Estimates for ideal, clean interfaces

Within ML-estimated r²SCAN+rVV10, PbFCl-type CaHBr(001) grown on trigonal SrMg₂As₂(0001) is found to have a work of separation of 0.27 J/m².